Estimates, from a fitted model

Columns: ML-estimated elastic modulus [GPa]; ML-estimated polycrystalline bulk modulus [GPa]
ScMn2Cl7: 26.5, 20.6
Cs2O3Zn2: 55, 50
Nb8.42Co4.58: 193, 204
As1.8O0.2: 46.7, 30.8
In4Si5O16: 191, 166
Lu12Fe0.82Pb4.18: 86, 62
Ba3Zr2Se7: 65, 56
Ni2B4Mo: 381, 265
Zr0.82Ti0.18C: 407, 221
Fe3.5Ge0.5N0.95: 197, 174
Tm4B10Ni2O23: 257, 192
Ta5Co3N7: 369, 283
ZnTa2Cl12: 17.9, 12.5
Hf2B4C: 433, 243
Tb2Ni12As7: 158, 150
PtFeNi: 198, 208
Zr2Sm3C4N (Fm-3m, cubic): 215, 147
SnBi5: 34.9, 37.9
Al0.93Pd0.07: 114, 84
gold(III) sulfide: 37.0, 30.5
FeNa: 30.0, 27.4
In0.15Al0.85N: 275, 187
YbTi12Ga2Si2C14: 309, 198
PrMo4: 153, 165